All values below are estimates from a machine-learned model of what the named method would give, not calculations or measurements. Some random noise has been added.

The entry for the N_i-Pt_i complex in rutile titanium dioxide (P4_2/mnm, No. 136) records the ML-predicted HSE06 E_b for neutral pair from neutral constituents (isolated defects minus complex) as 3.64 eV.
Turning to Ni at an interstitial site neighboring an As dopant on an O site (Ni_i–As_O) in hafnia (Pca2_1), the ML-predicted HSE06 pairing energy (positive means attraction) for neutral pair from neutral constituents amounts to 4.08 eV.
[ML-predicted HSE06] The association energy (positive means attraction) for neutral pair from neutral constituents for Pd on Si's site next to interstitial Co in 4H-SiC (P63mc) is 3.1 eV.
Density functional theory with ML-predicted HSE06 puts the binding energy Eb for neutral pair from neutral constituents (positive if bound) for the complex formed by vanadium in an interstitial position and a Pt substitutional on Si in orthorhombic disilicon dinitride oxide (Si2N2O) (Cmc21) at 6.68 eV.
